Machine-learning estimates for possibly hypothetical materials (not first-principles results):

With ML-r2SCANh, we obtain for SnSeS (P21/c) an electronic permittivity of 5.51.
Calculations on Tl2ZnB2S3O4 (P212121) with ML-DFT-r2SCAN (remark: without LO-TO splitting) yield a highest zone-center phonon of 1589 cm⁻¹.
Calculations on a Bi-for-Pb substitution in PbCO3 (Pnma) (optimal growth conditions for forming the defect) with ML-r2SCAN with HSE06 band edges (remark: further charges may be stable) yield a formation energy with Fermi level in mid gap of -0.14 eV.
With ML-DFT-r2SCAN, we obtain for the (10-12) surface of Ti2Fe3Ge (P63/mmc) a work function of 3.72 eV.